These calculated values have been blurred a little, so none is exact.

For tetragonal Ta₅Si₃(211) on orthorhombic BaBr₂(100) (remark: this method failed a lab check: a barrier's change between two metals on one substrate), approximate r²SCAN+rVV10 with HSE06 band edges gives the hole barrier as 3.35 eV.
The segregation energy (from the interior of Si0.75Ge0.25) for the Si₀.₇₅Ge₀.₂₅/Si(001) heterojunction with Br incorporated interstitially at the interface (2D concentration of 1.69×10¹⁴ atoms per cm²) (remark: the alloy is an ordered stand-in), according to approximate DFT-HSE06, is 0.1 eV.
Our approximate DFT-HSE06 estimate of the binding energy (positive if they attract) (Se_As(+1) + Se_As(+1) → Se_As–Se_As(+2)) for the Se_As-Se_As complex in cubic GaAs is about -0.5 eV.
With exchange and correlation described by approximate DFT-HSE06, the transition level above valence band (0/-1) for the Zr_Al-Zr_Al complex in sapphire (Al₂O₃) is 6.2 eV.
What does approximate PBE0 give for the binding energy (positive if they attract) (O_F(-1) + O_F(-1) → O_F–O_F(-2)) of the O_F-O_F complex in fluorite CaF₂? about -1.04 eV.
The approximate DFT-HSE06 functional places the binding energy (positive if they attract) (Fermi level at mid-gap) for the Si_As-Ga_As complex in zinc-blende GaAs (#216) at about 0.1 eV.
Note on the Zn₀.₈₇₅Mg₀.₁₂₅S₀.₃₁₂₅Te₀.₆₈₇₅/In₀.₃₇₅Ga₀.₆₂₅As₀.₈₇₅Sb₀.₁₂₅ heterojunction on a (110) InP substrate (remark: this method failed a lab check: barrier for electrons): electron barrier from the first layer into the second with approximate HSE06 with spin–orbit coupling is about -0.93 eV.
Our approximate r²SCAN with hybrid band edges estimate of the hole barrier for amorphous Al0.6Sc0.4O1.5 on GaN (remark: a learned potential made the glass) is 0.91 eV.
Evaluating the binding energy (positive if they attract) (F_O(+1) + O_N(+1) → F_O–O_N(+2)) for F on O's site next to O on N's site in Si2N2O (Cmc21) with approximate DFT-r2SCAN gives about -0.50 eV.
Next is S replacing P at the interface between In₀.₅Al₀.₅P and the In₀.₅Ga₀.₅P(001) substrate (2D concentration of 1.55×10¹⁴ atoms per cm²), where approximate DFT-r2SCAN puts the segregation energy (from the interior of In0.5Al0.5P) at 0.0 eV.
We report the approximate DFT-r2SCAN transition level above valence band (+2/+1) for the S_N-C_B complex in cubic BN (remark: C_B–S_N can rearrange into a lower defect) as about 3.4 eV.
In the case of the Li_Al-Ge_Al complex in wurtzite AlN, the binding energy (positive if they attract) (between neutral defects) from approximate DFT-HSE06 is 5.13 eV.
Our approximate DFT-r2SCAN estimate of the upper bound on the migration barrier (in all three dimensions) for Fe diffusing interstitially in ordered ferroelectric HfZrO₄ (q = 0, unpaired electrons: 2) is about 3.00 eV.
Estimated segregation energy per defect for the second variant of the Σ13(510) copper grain boundary with the atoms at the roomy site and the tight site removed (approximate r²SCAN (VASP, on a learned potential's structure, cutoff ev: 450, mesh ang: 32)): about -0.54 eV.
The lowest energy found relative to the nearest pair (charge -2, 4.02 Å apart) for the N_O-Lu_Hf complex in monoclinic HfO₂ (#14), according to approximate DFT-r2SCAN, is -0.3 eV.
Checked the approximate DFT-HSE06 migration barrier (in all three dimensions) for Li diffusing interstitially in zinc-blende InP (q = +1) and got about 0.99 eV.
The approximate HSE06 with spin–orbit coupling data give the electron barrier from the first layer into the second for the In₀.₉₃₇₅Al₀.₀₆₂₅As₀.₃₇₅P₀.₆₂₅/InP heterojunction on a (001) InP substrate as 0.2 eV.
When the C_N-C_Ga complex in wurtzite GaN (#186) (remark: the host may rearrange around C_Ga–C_N(+3)) is treated with approximate DFT-r2SCAN, the transition level above valence band (+3/+1) is -0.10 eV.
